Surrogate-model predictions

1. V2B3 (111) (Cmcm) grown on Ti (10-10) (P63/mmc): surrogate r2SCAN+rVV10 ideal work of separation 5.2 J m-2
2. FeB (210) (Pnma) grown on IrGe4 (10-10) (P3121): surrogate r2SCAN+rVV10 ideal work of separation 2.3 J m-2